Values estimated by a neural network for real and hypothetical materials (not calculations)

When the K<sub>x</sub>Na<sub>1−x</sub>TaO<sub>3</sub> (x = 0.5)–La<sub>x</sub>Y<sub>1−x</sub>LuO<sub>3</sub> (x = 0.5) heterointerface, coherently strained to (001)-oriented SrZr<sub>0.25</sub>Sn<sub>0.75</sub>O<sub>3</sub> is calculated with an ML model of a dielectric-dependent hybrid + spin-orbit coupling (remark: this method failed a lab check), the ΔE<sub>v</sub> (first layer relative to the second layer) is -0.44 eV.
When vanadium substituting for Zn in orthorhombic HgZn<sub>3</sub>Se<sub>4</sub> in Pmn2<sub>1</sub>, #31 is calculated with an ML model of the study of a defect (r2SCAN+rVV10, against HSE06's band edges, with one trapped carrier's self-interaction removed) (remark: further charges may be stable), the defect formation enthalpy at mid-gap E<sub>F</sub> under the growth conditions most favourable to the defect is 0.89 eV.
We ran ML-r2SCAN with HSE06 band edges on Sb on Ge's site in Ag2CdGeS4 in Pmn21 (remark: further charges may be stable) and found that its (+1/0) CTL above the VBM is 1.17 eV.
We ran ML-r²SCAN on a neutral S-site vacancy (V<sub>S</sub>) in monoclinic Ni<sub>2</sub>AuS<sub>3</sub> in Cc, #9 (S-rich conditions) and found that its formation enthalpy is 1.60 eV.
We ran ML-r2SCAN+rVV10 on HfZrO<sub>4</sub> (001) (P2<sub>1</sub>) [ferroelectric hafnia (100)] covered by BaTe (100) (Fm-3m) (remark: this method failed a lab check) and found that its work of separation W<sub>sep</sub> is 0.76 J m⁻².
We ran ML-GGA-PBEsol on the (11-20) facet of trigonal Ta<sub>3</sub>NbFeSnMo<sub>6</sub> in P-3m1, #164 and found that its work function φ is 4.60 eV.
We ran ML-r2SCAN with HSE06's shift on glassy W<sub>0.38</sub>Zn<sub>0.33</sub>Ge<sub>0.29</sub>O<sub>x</sub> (remark: a learned potential made the glass; this method failed a lab check) and found that its predicted optical band gap E<sub>g</sub> from the Tauc plot is 4.30 eV.
When ZnGaAsTe in I212121 (temperature: 300) is calculated with ML-r²SCAN, the average lattice thermal conductivity κ<sub>L</sub> at 300 K without isotope scattering (Boltzmann transport equation, r2SCAN) is 13.5 W/m-K.
We ran ML-r²SCAN on monoclinic Zr<sub>2</sub>Pt<sub>3</sub>Al<sub>9</sub> in C2/c, #15 and found that its E<sub>f</sub> is -0.88 eV per atom.
When tetragonal Sc<sub>6</sub>Al<sub>3</sub>Co<sub>6</sub>Se<sub>6</sub>S<sub>5</sub> in P4/nmm, #129 is calculated with ML-r2SCAN+rVV10, the E<sub>f</sub> is -1.31 eV per atom.
When tetragonal InZnAs<sub>4</sub> in P4<sub>1</sub>, #76 is calculated with ML-r2SCAN+rVV10, the modulus of elasticity in shear is 25.5 GPa.
When the (0001) surface of YGe3O in P-3m1 is calculated with ML-r²SCAN, the ionization energy is 3.28 eV.
We ran ML-r2SCAN with HSE06 band edges on Nb substituting for La (Nb<sub>La</sub>) in trigonal lanthanum oxyselenide in P-3m1, #164 (at the chemical potential limit most favorable to the defect) (remark: further charges may be stable) and found that its defect formation enthalpy with the Fermi energy at midgap is 1.40 eV.
When the GaAs<sub>1−x</sub>Sb<sub>x</sub> (x = 0.6875)–In<sub>0.5625</sub>Al<sub>0.4375</sub>As<sub>0.5</sub>P<sub>0.5</sub> heterointerface, coherently strained to (001)-oriented AlAs<sub>0.25</sub>Sb<sub>0.75</sub> is calculated with ML-HSE06 + spin-orbit coupling (remark: this method failed a lab check), the ΔE<sub>v</sub> (first layer relative to the second layer) is 0.74 eV.
When the (0 1 0) facet of monoclinic Sr<sub>6</sub>Zn<sub>2</sub>N in P2<sub>1</sub>/c, #14 is calculated with an ML model of the study of adsorption in HSE06 (starting from r2SCAN's structures), the ΔE<sub>ads</sub>(CO) at the HSE06 level is -1.28 eV.
We ran ML-r2SCAN with hybrid band edges on the a-Hf<sub>0.7</sub>Ti<sub>0.3</sub>O<sub>1.45</sub>N<sub>0.36</sub>/monolayer MoS<sub>2</sub> insulator-semiconductor interface (remark: a learned potential made the glass; this method failed a lab check) and found that its conduction band offset (CBO, barrier for electrons) is 1.33 eV.
When a CaZrO<sub>3</sub> (100) (Pnma)/B<sub>6</sub>P (01-12) (R-3m) heterostructure is calculated with ML-r2SCAN+rVV10 with HSE06 band edges, the ΔE<sub>v</sub> (film relative to the substrate) is -2.68 eV.
We ran ML-HSE on orthorhombic Rb<sub>2</sub>BaCdBiSb in Pmc2<sub>1</sub>, #26 and found that its predicted band gap is 0.45 eV.
When amorphous Si53Sr29Ta18 oxynitride with 12% N is calculated with an ML model of a learned potential, the volumetric mass density is 4.15 g/cm³.
When Hf4MgBi7Pt20 in I4/mmm is calculated with ML-r²SCAN, the bulk modulus K is 88 GPa.
When orthorhombic WAsO<sub>5</sub> in Pnnm, #58 is calculated with ML-r2SCAN+U (remark: without LO-TO splitting), the maximum zone-center phonon frequency (no LO-TO splitting) is 1012 cm-1.
We ran ML-r²SCAN on trigonal Pt<sub>5</sub>Si<sub>4</sub> in P-3m1, #164 and found that its E<sub>f</sub> is -0.61 eV per atom.
When PdSb in P63/mmc is calculated with ML-PBEsol + spin-orbit coupling, the electron-phonon resistivity at 300 K is 14.9 μΩ·cm.
When ZrTl2SbPb2O7 in P-1 is calculated with ML-HSE, the ε<sub>s</sub> is 30.5.